C3N3Cl3 in C2/c
functional: ML-r2SCAN+rVV10
remark: without LO-TO splitting
highest zone-center phonon frequency: 1942 cm-1

PdIr3P8 (palladium iridium phosphide) in P2/m
functional: ML-r2SCAN meta-GGA
shear modulus: 122 GPa

amorphous As34Al27Te32S7
functional: ML-r2SCAN+rVV10
remark: a learned potential made the glass
Young's modulus: 32.9 GPa

C10H6BrNO2 in P-1
functional: ML-HSE06+D3
estimated band gap: 3.13 eV

CaAg2HfSe4 (calcium silver hafnium selenide) in R3m
functional: ML-r2SCAN+rVV10
mean electron effective mass: 0.73 m_e

crystalline Zr3AlN4 electrode on a-Al2O3, with 7 O/nm² at the interface
functional: ML-r2SCAN meta-GGA
remark: a learned potential made the glass; this method failed a lab check
effective work function: 4.73 eV

Sn-terminated CaSnO3 (010)–Cu (111) interface
functional: ML-r2SCAN+rVV10
remark: this method failed a lab check
work of separation: 1.64 J/m²

BiMnInO5 (bismuth manganese indium oxide) in Pbam
functional: ML-HSE06 hybrid DFT
electronic permittivity: 6.11

Sc6Ge (scandium germanide) in Pbcm
functional: ML-r2SCAN meta-GGA
plasma frequency: 1.25 eV

intermetallic CaAuZn in Pnma
functional: ML-r2SCAN meta-GGA
plasma frequency: 4.69 eV

K3Y12Np4Ag9S32 in Cc
functional: ML-HSE06 hybrid DFT
estimated band gap: 2.05 eV

a-InHfSiOx (In:Hf:Si = 75:13:12)
functional: ML-r2SCAN+rVV10
remark: a learned potential made the glass
density: 6.74 g/cm³